Approximate values from a learned model for possibly hypothetical materials (not simulated directly).

Q: What does ML-r2SCAN give for the barium calcium fluoride Ba2CaF6 (Immm) (T/K = 300)?
A: The phonon thermal conductivity of the isotopically pure crystal is 3.3 W/(m·K).

Q: What does ML-r2SCAN+rVV10 give for AgMgInSe3 (Cm)?
A: The average LTC at 300 K excluding isotope scattering, from r2SCAN Boltzmann transport calculations is 1.15 W/(m·K).

Task: estimate the ML-r2SCAN result for TlCa3GaO6 (R3m).
Answer: average LTC at 300 K excluding isotope scattering, from r2SCAN Boltzmann transport calculations 3.4 W/(m·K)

Task: estimate the ML-r2SCAN result for the lanthanum scandium telluride LaSc3Te6 (P21/m).
Answer: average LTC at 300 K excluding isotope scattering, from r2SCAN Boltzmann transport calculations 1.57 W/(m·K)

Task: estimate the ML-r2SCAN+rVV10 result for ZnIn2GeP4 (I-42m).
Answer: average LTC at 300 K excluding isotope scattering, from r2SCAN Boltzmann transport calculations 35 W/(m·K)

Q: What does ML-r2SCAN+rVV10 give for Bi6Zn2Te4Se2S5 (P3m1) (temperature: 300)?
A: The average LTC at 300 K excluding isotope scattering, from r2SCAN Boltzmann transport calculations is 1.31 W/(m·K).

Q: What does ML-r2SCAN+rVV10 give for ZnAlSbTe (P31m) (at 300 K)?
A: The phonon thermal conductivity of the isotopically pure crystal is 15.7 W/(m·K).

Task: estimate the ML-r2SCAN+rVV10 result for AgCd2AlS4 (I-42m).
Answer: average LTC at 300 K excluding isotope scattering, from r2SCAN Boltzmann transport calculations 2.01 W/(m·K)

Task: estimate the ML-r2SCAN result for the cadmium zinc selenide CdZn2Se3 (Cc).
Answer: average LTC at 300 K excluding isotope scattering, from r2SCAN Boltzmann transport calculations 6.4 W/(m·K)

Q: What does ML-r2SCAN+rVV10 give for Hf1 N3 O12 Zr2 (P-1)?
A: The average LTC at 300 K excluding isotope scattering, from r2SCAN Boltzmann transport calculations is 1.51 W/(m·K).

Q: What does ML-r2SCAN+rVV10 give for the sodium thallium gallium oxide NaTlGa2O3 (C2/m) (temperature: 300)?
A: The average LTC at 300 K excluding isotope scattering, from r2SCAN Boltzmann transport calculations is 3.14 W/(m·K).

Q: What does ML-r2SCAN+rVV10 give for P2 Ra1 Si1 (I-42d) (temperature: 300)?
A: The average LTC at 300 K excluding isotope scattering, from r2SCAN Boltzmann transport calculations is 3.08 W/(m·K).

Task: estimate the ML-r2SCAN result for the barium copper iron selenide BaCu2FeSe4 (Ama2) (T/K = 300).
Answer: phonon thermal conductivity of the isotopically pure crystal 0.93 W/(m·K)

Task: estimate the ML-r2SCAN+rVV10 result for MgCd2As2 (P42/nmc) (at 300 K).
Answer: phonon thermal conductivity of the isotopically pure crystal 0.90 W/(m·K)

Task: estimate the ML-r2SCAN result for M'-type TmTaO4 (T/K = 300).
Answer: phonon thermal conductivity of the isotopically pure crystal 6.2 W/(m·K)

Q: What does ML-r2SCAN give for the radium magnesium chloride RaMg2Cl6 (Cm)?
A: The average LTC at 300 K excluding isotope scattering, from r2SCAN Boltzmann transport calculations is 0.77 W/(m·K).

Task: estimate the ML-r2SCAN result for the lanthanum copper platinum oxide La2CuPtO6 (R-3) (T/K = 300).
Answer: phonon thermal conductivity of the isotopically pure crystal 2.01 W/(m·K)

Q: What does ML-r2SCAN give for the barium calcium rhodium oxide Ba3CaRhO6 (R-3c) (T/K = 300)?
A: The phonon thermal conductivity of the isotopically pure crystal is 4.4 W/(m·K).

Task: estimate the ML-r2SCAN result for the cadmium zinc iridium oxide CdZnIrO4 (Imma).
Answer: average LTC at 300 K excluding isotope scattering, from r2SCAN Boltzmann transport calculations 10.5 W/(m·K)

Q: What does ML-r2SCAN+U give for MgInCrO4 (P4122) (at 300 K)?
A: The phonon thermal conductivity of the isotopically pure crystal is 24.8 W/(m·K).

Q: What does ML-r2SCAN give for Al3 P3 S2 Se1 Zn3 (R3m)?
A: The average LTC at 300 K excluding isotope scattering, from r2SCAN Boltzmann transport calculations is 18.8 W/(m·K).

Task: estimate the ML-r2SCAN result for Zn2GaSbN4 (Pc) (temperature: 300).
Answer: average LTC at 300 K excluding isotope scattering, from r2SCAN Boltzmann transport calculations 55 W/(m·K)

Task: estimate the ML-r2SCAN result for Ca3 H18 Ru3 Sn2 Sr9 (P-1) (temperature: 300).
Answer: average LTC at 300 K excluding isotope scattering, from r2SCAN Boltzmann transport calculations 1.63 W/(m·K)

Task: estimate the ML-r2SCAN result for Cd1 Li1 O4 P1 (Pnma) (T/K = 300).
Answer: phonon thermal conductivity of the isotopically pure crystal 2.52 W/(m·K)